Surrogate-model predictions

With surrogate r2SCAN+rVV10, we obtain for the lithium(110)/molybdenum disilicide (110) (molybdenum disilicide type) interface (remark: this method has passed no lab check, and failed one on pairs that react) an ideal work of separation of 1.85 J m-2.

Calculations on the I4/m Nb₅Te₄(110)/Fm-3m lead(111) interface with surrogate r2SCAN+rVV10 yield an ideal work of separation of 0.57 J m-2.

With surrogate r2SCAN+rVV10, we obtain for Pm-3m NdHg(110) on Cc Cu2SnS3(010) (remark: this method failed a lab check: work of separation) an ideal work of separation of 2.32 J m-2.

Calculations on the strontium(001)/magnesium fluoride (110) (rutile type) interface with surrogate r2SCAN+rVV10 (remark: this method failed a lab check: a work of adhesion's change between two substrates) yield an ideal work of separation of 0.49 J m-2.

Calculations on R-3m Pt2Te3(0001) on P-3m1 BaMg2Sb2(0001) with surrogate r2SCAN+rVV10 (remark: this method failed a lab check: work of separation) yield an ideal work of separation of 0.45 J m-2.

Calculations on the P6₃/mmc titanium(10-11)/Fm-3m scandium dodecaboride (110) interface with surrogate r2SCAN+rVV10 yield an ideal work of separation of 5.72 J m-2.

With surrogate r2SCAN+rVV10, we obtain for the I4/mcm titanium diantimonide (101)/Pnma strontium zinc oxide (101) interface (remark: this method failed a lab check: work of separation) an ideal work of separation of 1.07 J m-2.

Calculations on the P4/mmm PdHg(110)/Cmcm hafnium disilicide (021) interface with surrogate r2SCAN+rVV10 yield an ideal work of separation of 2.14 J m-2.

Calculations on P-421c Pd4S(100) on F-43m CuCl(110) with surrogate r2SCAN+rVV10 (remark: this method failed a lab check: work of separation) yield an ideal work of separation of 1.25 J m-2.

With surrogate r2SCAN+rVV10, we obtain for Im-3m K(110) on Pm-3m Ni3Si(110) an ideal work of separation of 1.24 J m-2.

With surrogate r2SCAN+rVV10, we obtain for the P-3m1 silicon ditelluride (0001)/P6₃22 nickel nitride (0001) interface an ideal work of separation of 2.56 J m-2.

Calculations on the Fm-3m copper(111)/Fd-3m silver molybdate (111) interface with surrogate r2SCAN+rVV10 (remark: this method failed a lab check: work of separation) yield an ideal work of separation of 1.19 J m-2.